These calculated values have been blurred a little, so none is exact.

We consider O on N's site next to Si on Al's site in wurtzite AlN (P63mc) (remark: at or just beyond a band edge in HSE06), for which the approximate PBE0 double acceptor level (1-/2-) below Ec is 0.1 eV.
Using approximate r2SCAN (VASP, unrelaxed, k points: 4, spin orbit: False), we find that the electron barrier height shift for the tin impurity occupying silicon site 3 in plane 4, surrounded by 4 Si, at an amorphous Ni0.50Si0.50 contact on silicon (sample 4) is about 0.06 eV.
Turning to a MoTe2/In2Se3-tet van der Waals heterostructure (remark: this method failed a lab check: barrier for holes), the approximate r2SCAN+rVV10 with HSE06 band edges valence band discontinuity ΔEv (positive if higher in In2Se3-tet) amounts to -0.2 eV.
For Pb in place of Ge or Si at the interface of Ge on Si(001) (1.69×10¹⁴ per cm²), the approximate r²SCAN energy change on moving the impurity from the main interface site to a substitutional site in the second atomic layer of Ge is about -0.03 eV.
[approximate r²SCAN] The double acceptor level (1-/2-) above Ev for a complex of an O substitutional on N and a C substitutional on N (O_N–C_N) in β-Si3N4 (P63/m, No. 176) (remark: C_N–O_N(-1) has rearranged away from the named sites; the host may rearrange around C_N–O_N(-1); C_N–O_N(-2) has rearranged away from the named sites; the host may rearrange around C_N–O_N(-2)) is about 3.89 eV.
The value we adopt for the approximate HSE pair binding energy for neutral pair from neutral constituents (isolated defects minus complex) of a complex of H at an interstitial site and a La substitutional on Hf (H_i–La_Hf) in hafnon (HfSiO4) is 6.04 eV.
When Nb migration by the vacancy mechanism in Co (P63/mmc, hcp, on Co's site, paired with a vacancy of Co) is treated with approximate r²SCAN, the activation energy of the diffusion coefficient is 2.99 eV.
Applied to the Mo Σ7(123) GB with a tight-site vacancy in a 2-fold supercell, approximate r2SCAN (Ansatz, on a learned potential's structure, mesh ang: 32) gives the per-defect segregation energy as about -1.4 eV.
